ML-HSE06+SOC gives InSb/Zn0.0625Cd0.9375Te on CdS0.0625Te0.9375(001) (remark: this method failed a lab check) a hole barrier from the first layer into the second of 0.7 eV.

ML-r2SCAN+rVV10 gives a Ba2ZnSb2(110)/AlS2(0001) (P-3m1) stack (remark: this method failed a lab check) a work of separation of 0.9 J/m².

ML-r2SCAN with HSE06 band edges predicts that a Nb dopant on a Ga site in trigonal ordered Ga0.5Al0.5N (#156) (in the growth that favours it most) (remark: further charges may be stable) has a formation energy with Fermi level in mid gap of 2.1 eV.

ML-r2SCAN gives tetragonal silver actinium zirconium oxide AgAcZr2O6 (#123) a mean electron effective mass of 0.4 electron masses.

ML-r2SCAN+rVV10 with HSE06 band edges gives the Pt(111)/rock salt-type BaO(001) interface an electron barrier of 2.1 eV.

ML-r2SCAN predicts that the (101) surface of tetragonal ordered Ba0.5Ca0.5Si2O5 (#130) has a surface energy of 1.1 J/m².

ML-HSE06 gives triclinic Ba3LaCu4OSe4F3 (#2) an electronic permittivity of 5.4.

ML-HSE06 gives the (101) surface of tetragonal Zn5O4S (#82) (from the bulk band edges) an ionization potential of 6.9 eV.

ML-r2SCAN gives trigonal nickel molybdenum nitride Ni3Mo2N4 (#162) a formation energy of -0.2 eV per atom.

an ML model of a learned potential predicts that a-SiAlYON (23.4 at.% Si, 11.3 at.% Al, 3 at.% Y, 49.8 at.% O and 12.4 at.% N) has a density of 2.8 g/cm³.

ML-r2SCAN predicts that Al at infinite dilution in alpha-W has a heat of solution from its element of 0.0 eV.

ML-r2SCAN gives orthorhombic intermetallic Sc3Ag2Al (#65) a plasma frequency of 3.7 eV.

ML-HSE06+SOC gives the interface of SiGe (Ge content 71.875%) with Ga grown on Si0.75Ge0.25(001) (remark: this method failed a lab check) a hole barrier from the first layer into the second of 0.0 eV.

ML-r2SCAN with HSE06 band edges predicts that a F dopant on an O site in orthorhombic rubidium lithium lead oxide Rb2Li14Pb3O14 (#71) (in the growth that favours it most) (remark: further charges may be stable) has a formation energy with Fermi level in mid gap of 0.3 eV.

ML-r2SCAN gives a Cu3Rh/HfO2 stack (remark: a learned potential made the glass; this method failed a lab check) an effective work function of 4.2 eV.

ML-HSE06 gives rhombohedral B2Te2S (#160) a predicted band gap of 1.5 eV.

ML-r2SCAN+rVV10 predicts that monoclinic C3H5N2O4PZn (#14) has a hole mass of 6 m_e.

ML-r2SCAN gives orthorhombic Ca3C3Se (#65) a mean electron effective mass of 0.7 electron masses.

ML-r2SCAN predicts that the (011) surface of orthorhombic intermetallic La2PdZn2 (#71) has a surface energy of 0.9 J/m².

ML-r2SCAN+rVV10 gives single-layer InSe contacted by VTe2 a unrelaxed work of separation of 0.2 J/m².

ML-r2SCAN gives Mo-B-Al metallic glass (27 at.% B and 24 at.% Al, balance Mo) (remark: a learned potential made the glass) a density of 7.2 g/cm³.

ML-r2SCAN with HSE06 band edges predicts that a N dopant on an O site in tetragonal barium gold oxide BaAu2O4 (#88) (remark: further charges may be stable) has a transition level above valence band (0/-1) of 2.5 eV.

an ML model of a dielectric-dependent hybrid+SOC gives β-In0.25Ga1.75O3/β-In0.5Ga1.5O3 on β-Al0.5In0.25Ga1.25O3(010) (remark: this method failed a lab check) an electron barrier from the first layer into the second of -0.3 eV.

ML-r2SCAN+rVV10 predicts that a SrAg5(10-10)/Cu2MgSiSe4(110) stack (remark: this method failed a lab check) has a work of separation of 0.9 J/m².